All values below are estimates from a machine-learned model of what the named method would give, not calculations or measurements. Some random noise has been added.

According to ML-r2SCAN, the dopant segregation energy for As on a host lattice site located at the Ge(001)/PdIn (CsCl type) boundary (remark: an idealized interface) equals -0.9 eV.
Checked the ML-r2SCAN segregation energy for a single S atom replacing Si located at the Si(110)/NbGe2 boundary (remark: an idealized interface) and got -2.4 eV.
The minimum segregation energy (interface minus semiconductor interior, at the most favourable site) for Bi on a host lattice site at the junction of amorphous Ta0.9Nb0.1O2.5 and Si(001) (remark: an idealized interface; a learned potential made the glass), according to ML-r2SCAN, is -0.78 eV.
The table lists the ML-r2SCAN interfacial segregation energy (energy at the preferred interface site, taking the semiconductor interior as zero) for interstitial W placed at the NbNi3 (relaxed from COD 1522733)-on-Si(001) interface (remark: an idealized interface) as -2.6 eV.
The segregation energy (minimum dopant energy over interface sites minus its energy within the semiconductor) obtained with ML-r2SCAN for the Fe_i defect at the boundary between Si(001) and a film of Zr5Ge3 (remark: an idealized interface) is -2.29 eV.
With exchange and correlation described by ML-r2SCAN, the interface segregation energy (lowest-energy interface site minus semiconductor bulk site) for the amorphous Ho0.7Si0.3O1.41N0.16/Ge(001) heterointerface hosting Zr at an interstitial site (remark: an idealized interface; a learned potential made the glass) is -5.5 eV.
